# Values estimated by a neural network for possibly hypothetical materials (not simulated directly)

Compound	Space group	Theory	Remark	r2SCAN gap without SOC [eV]
yttrium neodymium aluminum sulfide YNd2AlS6	No. 146	ML-DFT (r2SCAN)	4f levels left out	2.41